## Ba3AgF11 (Cmcm, #63)
ML-r²SCAN shifted to the HSE06 gap results
refractive index at 589 nm: 1.83